These calculated values have been blurred a little, so none is exact.

Approximate r²SCAN minimum computed energy of the pair at 5.28 Å relative to the pair at its shortest separation (total charge 0) for P on Se's site next to Re on W's site in 2H-WSe2 (P63/mmc): about 0.23 eV.
In this work, the change in electron Schottky barrier height for the antimony impurity occupying silicon site 1 in plane 3, surrounded by 4 Si, at an amorphous Ti0.50Si0.50 contact on silicon (sample 17) at the approximate r²SCAN (VASP, relaxed) level is -0.57 eV.
What does approximate HSE give for the metastable trap depth Ec − Et (+/0) of Ga on Mg's site next to interstitial H in MgO (Fm-3m)? 2.78 eV.
Estimated trap level Et − Ev (+/0) for a pair made of Sn substituting for Si and the H interstitial (Sn_Si–H_i) in quartz (SiO2) (P3221) (approximate PBE0): 4.6 eV.
The predicted complex binding energy (positive if bound) for (v_O–v_O)[4-] formed from v_O[2-] + v_O[2-] for an oxygen divacancy (v_O–v_O) in ordered Hf0.5Zr0.5O2 (Pc, ordered alloy), using approximate PBE0, is about 0.23 eV.
The segregation energy relative to the bulk obtained with approximate HSE06+SOC for substitutional P on Si site 3 (3 Ni, 2 Ge and 1 Si neighbors) in plane 1 of the amorphous Ni0.50(Si,Ge)0.50/Si0.5Ge0.5 interface (sample 3) is about -1.45 eV.
Q: What is the approximate HSE E(dopant in In0.5Al0.5As) − E(dopant in In0.5Ga0.5As) for B_Al, B_Ga or B_In at the In0.5Al0.5As/In0.5Ga0.5As(001) interface (1.44×10¹⁴ cm⁻²)? A: 0.12 eV.
